AlI₄K₂Rb (P2/m); ML-r2SCAN + SOC; spin-splitting parameter α of the conduction band: 0.0000 eV Å
ZnₓCd₁₋ₓSe (x = 0.1875)/Zn₀.₁₈₇₅Cd₀.₈₁₂₅S₀.₆₈₇₅Se₀.₃₁₂₅ heterojunction grown on Zn₀.₄₃₇₅Cd₀.₅₆₂₅Se(001); ML-HSE06 + SOC; estimated energy gap of Zn₀.₁₈₇₅Cd₀.₈₁₂₅S₀.₆₈₇₅Se₀.₃₁₂₅: 1.91 eV
Ge₃Rh₄SnY₂ (Pnn2); ML-r2SCAN meta-GGA; V/N: 18.0 Å³ per atom
I₆Mg₂Mn (P-31m); ML-r2SCAN+U+rVV10 shifted to the HSE06 gap; real part of the refractive index at 589 nm with the electric field perpendicular to c: 2.16
BF₁₀LiNa₄ (C2/m); ML-r2SCAN shifted to the HSE06 gap; estimated E_onset − E_g: 0.061 eV
MnO₆SnZr (P4₂nm), at 300 kelvin; ML-r2SCAN+U; % of heat-carrying phonon scattering from 4ph processes: 3.64
Sr2Mg(BO3)2 (Fdd2); ML-r2SCAN meta-GGA; Debye temperature from the first moment of the phonon density of states: 920 K
Cu₇O₁₂TiZn₃ (Pbca); ML-r2SCAN meta-GGA; T_D: 438 K